A fitted model's guesses for real and hypothetical materials:

Formula, Space group, System, Method, Specific surface energy [J m⁻²]
TaPt₂ (101), Immm, -, ML-r²SCAN, 2.3
CaZr₂Ge₂C (010), Cmcm, -, ML-r2SCAN+rVV10, 0.9
Sc₂Hg₄Zn (102), P4/mmm, -, ML-r²SCAN, 0.9
CdSnP₂ (cadmium tin phosphide), I4̄2d, (116) face, ML-r2SCAN+rVV10, 0.9
SiAs₂Se₄ (010), Pccm, -, ML-r²SCAN, 0.1
SrCaGe₂O₆ (102), Pmmn, -, ML-r²SCAN, 1.0
MgCu₃S₄ (110), P4̄3m, -, ML-r2SCAN+rVV10, 0.7
BaMg₇Ga₄Nb₄O₂₄ (112̄0), P3m1, -, ML-r²SCAN, 1.5
BaTiHf2N4, R-3m, (0001) surface, ML-r²SCAN, 0.6
BaZn₂F₆ (101), P4₂/mnm, -, ML-r²SCAN, 0.5
YCu₂Si₂ (107), I4/mmm, -, ML-r2SCAN+rVV10, 1.8
K₂TiAs₂ (101), Ibam, -, ML-r²SCAN, 0.4